Surrogate-model predictions

Task: estimate the ML-predicted r²SCAN+rVV10 result for NbSi₂ (10-10) grown on MgCu₂ (100).
Answer: ideal work of separation (W_sep) 3.18 J/m2

Q: What does ML-predicted r²SCAN+rVV10 give for P63/mmc La(0001) on R-3c CaCO3(0001) (remark: this method failed a lab check: work of separation)?
A: The ideal work of separation (W_sep) is 0.83 J/m2.

Q: What does ML-predicted r²SCAN+rVV10 give for P-3m1 MgAl2C2(0001) on Pm-3m KZnF3(100)?
A: The ideal work of separation (W_sep) is 1.41 J/m2.

Q: What does ML-predicted r²SCAN+rVV10 give for InTe (111) grown on hexagonal C (0001)?
A: The ideal work of separation (W_sep) is 0.33 J/m2.

Task: estimate the ML-predicted r²SCAN+rVV10 result for MgGeP₂ (001) grown on Si₃Ge (210) [diamond structure (310)].
Answer: ideal work of separation (W_sep) 1.96 J/m2

Q: What does ML-predicted r²SCAN+rVV10 give for Tl (0001)/andalusite-type Al₂SiO₅ (001) (remark: this method failed a lab check: a work of adhesion's change between two substrates)?
A: The separation work is 0.51 J/m2.

Task: estimate the ML-predicted r²SCAN+rVV10 result for Pmmn TaNi3(001) on Fd-3m SrPd2(111).
Answer: ideal work of separation (W_sep) 2.47 J/m2

Task: estimate the ML-predicted r²SCAN+rVV10 result for K₃Sb (10-10) grown on Cs₂GeF₆ (111).
Answer: ideal work of separation (W_sep) 0.34 J/m2

Task: estimate the ML-predicted r²SCAN+rVV10 result for Pm-3m NdHg(111) on Pm-3m LaSn3(111).
Answer: ideal work of separation (W_sep) 1.65 J/m2

Q: What does ML-predicted r²SCAN+rVV10 give for LaRu₂ (111) grown on ZrRu (111)?
A: The ideal work of separation (W_sep) is 3.53 J/m2.

Q: What does ML-predicted r²SCAN+rVV10 give for GaP (100) grown on La₄Ti₃O₁₂ (10-14)?
A: The ideal work of separation (W_sep) is 1.34 J/m2.

Q: What does ML-predicted r²SCAN+rVV10 give for LuS (100) grown on W₂C (010)?
A: The ideal work of separation (W_sep) is 2.66 J/m2.